Machine-learning estimates, not calculations

Cmmm Nb5B6(010) on Pnnm PtGe2(101) by ML-predicted r²SCAN+rVV10 -> work of separation 3.91 J m⁻²
hexagonal NbAu2 (11-20) grown on hexagonal WSe2 (0001) by ML-predicted r²SCAN+rVV10 (remark: this method failed a lab check: work of separation) -> work of separation 1.09 J m⁻²
CsCl-type YbIn (111) grown on hexagonal BeO (10-10) by ML-predicted r²SCAN+rVV10 (remark: this method failed a lab check: work of separation) -> work of separation 1.25 J m⁻²
cubic CoSi (111) grown on hexagonal Pd2Si (0001) by ML-predicted r²SCAN+rVV10 -> work of separation 4.26 J m⁻²